Does anyone have the ML-estimated elastic modulus E of GeMoBr handy?
It's 108 GPa.
Does anyone have the ML-estimated elastic modulus E of Ag2S0.05O0.95 handy?
It's 35.9 GPa.
Does anyone have the ML-estimated elastic modulus E of NiEr3Sb (Pm-3m) handy?
It's 112 GPa.
Does anyone have the ML-estimated elastic modulus E of Ir2N handy?
It's 322 GPa.
Does anyone have the ML-estimated elastic modulus E of HgTb2 handy?
It's 74 GPa.